Calculated results with some random noise added

| Compound | Case | Theory | Binding energy for E_F pinned at the conduction band's bottom [eV] |
|---|---|---|---|
| crystalline InGaZnO4, with Ga and Zn ordered in rows | Al_Ga substitutional defect in the first coordination shell of one Si atom in place of a host Ga atom | approximate HSE06 | -0.18 |